Surrogate-model predictions (not calculations):

ML-r2SCAN+rVV10 run on 1L-InSe on a Sc(0001) electrode finished: unrelaxed separation energy per unit area = 5.61 J m-2
ML-r2SCAN+rVV10 run on amorphous Nb86La14 oxide (remark: a learned potential made the glass) finished: density (d) = 4.59 g/cm³
ML-r2SCAN+rVV10 run on Se0.57S0.25As0.18 glass (remark: a learned potential made the glass) finished: energy of formation ΔE_f = 0.04 eV atom⁻¹
ML-r2SCAN run on BaFe3Sn3Ge4Rh2 (Pmc21), (011) surface finished: electron work function = 3.88 eV
an ML model of a learned potential run on lanthanum silicon aluminum oxynitride glass (La0.46Si0.36Al0.18O0.893N0.525) finished: mass per unit volume = 4.78 g/cm³
ML-r2SCAN+rVV10 run on C15H15BrN4 (P2_1/m) finished: m_h* = 7.2 m_0
ML-r2SCAN run on Sc4ZrO8 (C2/m), Sc and Zr on each other's sites, charge: 0 finished: formation energy of a close antisite pair = 0.25 eV
ML-r2SCAN run on largely disordered AlZn on amorphous HfO2 (remark: a learned potential made the glass; this method failed a lab check) finished: effective gate work function φ_m,eff = 3.52 eV
ML-r2SCAN on a learned potential's paths run on Mg2NbInSn2Ru (R-3m), Sn_i migration, path: the easiest finished: migration barrier E_m = 0.52 eV
ML-HSE06 run on YAsO4 (I4_1/amd), silicon dopant on an arsenic site (SiAs) (remark: further charges may be stable) finished: E(-1/0) - E_VBM = 1.19 eV
ML-r2SCAN+rVV10 run on Na2InIrS4(100) surface (P2/m), from the bulk band edges finished: ionization potential (IP) = 4.54 eV
ML-r2SCAN+rVV10 run on RbLaSe (P-1), (011) surface finished: specific surface energy = 0.29 J m-2
ML-r2SCAN run on Ca4BaO5 (P3m1), (11-20) surface finished: ionization potential (IP) = 3.52 eV
ML-r2SCAN with HSE06 band edges run on ZnO(10-10)–Hf5Ge3 interface (remark: this method failed a lab check) finished: Schottky barrier Φ_n = -0.27 eV
ML-r2SCAN+rVV10 with HSE06 band edges run on 1L-SnS2 on a Cu(111) electrode (remark: this method failed a lab check) finished: Schottky barrier Φ_n = 0.25 eV
ML-r2SCAN+rVV10 with HSE06 band edges run on tetragonal Ba2OTe(001)/tetragonal SrO2(001) finished: valence band offset ΔE_v (positive if lower in the substrate) = 1.63 eV
ML-DD-r2SCANH with spin-orbit coupling run on zircon-type YVO4 finished: predicted E_g = 5.63 eV
ML-r2SCAN run on amorphous SiO2–HfO2 dielectric stack incorporating a layer of Sc–Al–O with cation fractions of 75% Sc and 25% Al (remark: a learned potential made the glass; this method failed a lab check; the HfO2 is largely crystalline) finished: gate threshold voltage shift = -0.073 V
ML-r2SCAN+rVV10 run on H0.61C0.26Si0.07O0.06 glass (mass density 1.916 g cm⁻³) (remark: a learned potential made the glass) finished: E-modulus = 76 GPa
ML-HSE06 run on MgSnN2 (I-42d), Co on Sn's site (remark: further charges may be stable) finished: E(0/+1) - E_VBM = 0.67 eV
ML-r2SCAN+U run on Ba3Fe2GeO8 (Ama2) finished: m_h* = 8.2 m_0
ML-HSE06 run on RbBe2P3O10 (C2/c), native oxygen interstitial (O_i) (remark: further charges may be stable) finished: E(0/+1) - E_VBM = 1.53 eV
ML-r2SCAN run on DyTiSn (P6/mmm) finished: shear modulus = 50 GPa
ML-r2SCAN run on amorphous ZrO2 with a Be3Tl overlayer (remark: a learned potential made the glass; this method failed a lab check) finished: effective gate work function φ_m,eff = 3.64 eV